* 29.9Al₂O₃·45.5HfO₂·24.7ZrO₂ glass: ML-r2SCAN+rVV10 (remark: a learned potential made the glass) formation energy -3.5 eV/atom
* CaGa₂O₄(211) slab (space group Fd3̄m), from the bulk band edges: ML-hybrid DFT (HSE06) ionization potential 6.8 eV